Estimated by a model fitted to DFT

Q: What does estimated r²SCAN+rVV10 give for a film of body-centered cubic Nb(110) on cubic NiMnSb(100)?
A: The work of separation is 3.7 J/m².